Surrogate-model predictions

compound & theory & ideal work of separation (W_sep) [J/m²] \\
\hline
tetragonal SnF4(001) covered by tetragonal BaTiO3(110) & ML-estimated r²SCAN+rVV10 & 0.45 \\